Estimated by a model fitted to DFT

ML-estimated r2SCAN+rVV10 predicts that Ru(10-10) [P63/mmc]/HgCdTe2(100) [P-4m2] [zincblende (110)] (remark: this method failed a lab check: work of separation) has a work per unit area to separate the interface into two free surfaces of 2.19 J/m².
ML-estimated r2SCAN+rVV10 gives P41212 TeO2(110) on R-3m RbLuS2(0001) a work per unit area to separate the interface into two free surfaces of 0.96 J/m².
ML-estimated r2SCAN+rVV10 predicts that Sn(110) [I41/amd]/AuZn(111) [Pm-3m] has a work per unit area to separate the interface into two free surfaces of 1.62 J/m².
ML-estimated r2SCAN+rVV10 gives TaRu(101) [P4/mmm]/NaN3(01-12) [R-3m] (remark: this method failed a lab check: work of separation) a work per unit area to separate the interface into two free surfaces of 1.02 J/m².
ML-estimated r2SCAN+rVV10 predicts that Ba3GeO(010) [Pnma]/RbCl(100) [Fm-3m] has a work per unit area to separate the interface into two free surfaces of 0.38 J/m².
ML-estimated r2SCAN+rVV10 predicts that W(110) [Im-3m]/CoPt(101) [P4/mmm] has a work per unit area to separate the interface into two free surfaces of 5.06 J/m².
ML-estimated r2SCAN+rVV10 predicts that Fm-3m Pb(100) on Pm-3m YMg(110) has a work per unit area to separate the interface into two free surfaces of 1.64 J/m².
ML-estimated r2SCAN+rVV10 gives Re(0001) [P63/mmc]/Pt3Si(110) [C2/m] a work per unit area to separate the interface into two free surfaces of 4.67 J/m².
ML-estimated r2SCAN+rVV10 gives I4/mmm TiGa3(112) on Pca21 ZrO2(110) (remark: this method failed a lab check: work of separation) a work per unit area to separate the interface into two free surfaces of 1.54 J/m².
ML-estimated r2SCAN+rVV10 gives Pd20Te7(01-12) [R-3]/HfTe3(001) [P21/m] a work per unit area to separate the interface into two free surfaces of 0.97 J/m².
ML-estimated r2SCAN+rVV10 predicts that Ag(001) bonded to orthorhombic perovskite-structured CaSnO3(001) (remark: this method failed a lab check: a work of adhesion's change between two substrates) has a reversible work per unit area to separate the interface into two free surfaces of 1.04 J/m².
ML-estimated r2SCAN+rVV10 gives ZrSiS(001) [P4/nmm]/TiC(100) [Fm-3m] a work per unit area to separate the interface into two free surfaces of 0.48 J/m².